crystal; space group; case; method; migration barrier [eV]
Cu3SnO; Pm-3m, #221; V_O migration, path: the easiest; ML-r2SCAN+rVV10 on a learned potential's paths; 1.31
Ba3Sc2O5Se; P4/mmm, #123; V_Ba migration, ion charge: 2, path: the easiest; ML-HSE06 on a learned potential's paths; 2.00
SbTh2N2; I4/mmm, #139; diffusion of interstitial nitrogen, path: the easiest; ML-r2SCAN on a learned potential's paths; 0.53
actinium sesquioxide; P-3m1, #164; V_Ac migration, ion charge: 3, path: the easiest; ML-r2SCAN on a learned potential's paths; 2.12
Ca3Ge2P4; P21/c; Ge migration by the vacancy mechanism, charge: 2, path: the easiest; ML-HSE06 on a learned potential's paths; 1.31
BaNiO2; Cmcm, #63; V_Ba migration, ion charge: 2, path: the easiest; ML-r2SCAN+U on a learned potential's paths; 1.60
CaBiN; Pbcm; N migration by the vacancy mechanism, path: the easiest; ML-r2SCAN on a learned potential's paths; 0.93
MgBe2CdTe2S2; P1; S migration by the interstitial mechanism, path: the easiest; ML-r2SCAN+rVV10 on a learned potential's paths; 0.54